Crystal	Functional	Remark	Threshold shift [V]
amorphous SiO₂/HfO₂ with a mixed-oxide dipole layer (75% U, 25% Ce)	ML-r2SCAN	a learned potential made the glass; this method failed a lab check; the HfO2 is largely crystalline	-0.337
amorphous SiO2/HfO2 with an oxide layer of 50% Sc and 50% Ta	ML-r2SCAN	a learned potential made the glass; this method failed a lab check; the HfO2 is largely crystalline	-0.094
amorphous SiO₂/HfO₂ with a mixed-oxide dipole layer (75% Ca, 25% Ga)	ML-r2SCAN	a learned potential made the glass; this method failed a lab check; the HfO2 is largely crystalline	-0.661
amorphous SiO₂/HfO₂ with a mixed-oxide dipole layer (75% V, 25% Pr)	ML-r2SCAN	a learned potential made the glass; this method failed a lab check; the HfO2 is largely crystalline	-0.302
amorphous SiO₂/HfO₂ with a mixed-oxide dipole layer (75% Sc, 25% B)	ML-r2SCAN	a learned potential made the glass; this method failed a lab check; the HfO2 is largely crystalline	-0.127
amorphous SiO₂/HfO₂ with a mixed-oxide dipole layer (75% Zr, 25% La)	ML-r2SCAN	a learned potential made the glass; this method failed a lab check; the HfO2 is largely crystalline	-0.257
amorphous SiO₂/HfO₂ with a mixed-oxide dipole layer (75% Sn, 25% V)	ML-r2SCAN	a learned potential made the glass; this method failed a lab check; the HfO2 is largely crystalline	-0.080
amorphous SiO₂/HfO₂ with a mixed-oxide dipole layer (50% La, 50% U)	ML-r2SCAN	a learned potential made the glass; this method failed a lab check; the HfO2 is largely crystalline	-0.327